Machine-learning estimates, not calculations

| Formula | Case | Method | Migration enthalpy [eV] |
|---|---|---|---|
| 3C-SiC | N_Si bound to a nearest-neighbour Si vacancy [+1] | ML-estimated r2SCAN | 6.71 |